Estimated by a model fitted to DFT

crystal, functional, remark, work of separation [J/m²]
Na(110)/corundum-structured In₂O₃(01−12), ML-predicted r2SCAN+rVV10, this method failed a lab check: a work of adhesion's change between two substrates, 1.32
RuAl(110) on ZnF2(100) (rutile structure), ML-predicted r2SCAN+rVV10, "this method has passed no lab check, and failed one on pairs that react", 0.94
Be(10-10) covered by HoTl(100), ML-predicted r2SCAN+rVV10, -, 2.87
Ag(001)/RhSi(001), ML-predicted r2SCAN+rVV10, "this method has passed no lab check, and failed one on pairs that react", 2.12
P6/mmm ZrB2(0001) on P63/mmc Nb2AlC(0001), ML-predicted r2SCAN+rVV10, -, 8.35
ScAlN₂(010) [wurtzite (10-10)] covered by KAuO₂(011), ML-predicted r2SCAN+rVV10, -, 1.04
ZnTe(111)B covered by Zr₂InN(0001), ML-predicted r2SCAN+rVV10, this method failed a lab check: work of separation, 2.32
Ca₃Ti₂O₇(100) covered by CaWO₄(001), ML-predicted r2SCAN+rVV10, -, 1.34
LiAlGe(110) covered by Zn₂SnO₄(001) [spinel (100)], ML-predicted r2SCAN+rVV10, -, 1.74
AgMg(110)/WB(110), ML-predicted r2SCAN+rVV10, "this method has passed no lab check, and failed one on pairs that react", 2.45
Zr₅Si₃(0001) covered by HfTe₅(010), ML-predicted r2SCAN+rVV10, -, 1.87
GaPO₄(10-10) covered by Mg(10-11), ML-predicted r2SCAN+rVV10, this method failed a lab check: work of separation, 1.61
R-3m Bi(0001) on P63/mmc Tl(0001), ML-predicted r2SCAN+rVV10, -, 0.59
AgGaSe₂(101) covered by TiCoSb(110), ML-predicted r2SCAN+rVV10, -, 1.57
NbIr(110) covered by Ti₃InN(100), ML-predicted r2SCAN+rVV10, -, 4.2
C2/m Pt3Si(110) on I41/amd YSi2(001), ML-predicted r2SCAN+rVV10, -, 3.66
SrSnO₃(001) covered by α-W(100), ML-predicted r2SCAN+rVV10, this method failed a lab check: work of separation, 3.64
Ag₂BaS₂(0001) covered by HfRu(110), ML-predicted r2SCAN+rVV10, this method failed a lab check: work of separation, 1.61
Nb₃S₄(10-10) covered by MgPd(110), ML-predicted r2SCAN+rVV10, -, 1.5
PbSe(100) covered by Ba₂ZrO₄(001), ML-predicted r2SCAN+rVV10, -, 0.9
Mg(0001)/C49-structured TiSi₂(111), ML-predicted r2SCAN+rVV10, "this method has passed no lab check, and failed one on pairs that react", 1.64
MoP(10-10) covered by W₂C(010), ML-predicted r2SCAN+rVV10, -, 4.11
AgAlTe₂(101) covered by MgPd(110), ML-predicted r2SCAN+rVV10, this method failed a lab check: work of separation, 1.21
WSi₂(101) covered by Cu₂SnTe₃(010), ML-predicted r2SCAN+rVV10, -, 1.28
Bi(01-12) covered by YGe(111), ML-predicted r2SCAN+rVV10, -, 1.12
Ta₂Si(112) covered by Ti₃Al(0001), ML-predicted r2SCAN+rVV10, -, 4.45
Mo₃Ga(100) covered by Nb₃Si(100), ML-predicted r2SCAN+rVV10, -, 5.42
Pnma NiSi(111) on I4/mcm CoSn2(101), ML-predicted r2SCAN+rVV10, -, 2.43
ZrGeO₄(001) covered by AgYTe₂(001), ML-predicted r2SCAN+rVV10, -, 0.7
ZrTe₂(0001) covered by AcH₂(111), ML-predicted r2SCAN+rVV10, -, 1.52
LaNbO₄(22-1) covered by In(110), ML-predicted r2SCAN+rVV10, this method failed a lab check: work of separation, 0.66
Pnma BaH2(100) on Pmc21 InGaN2(100) [wurtzite (11-20)], ML-predicted r2SCAN+rVV10, -, 1.96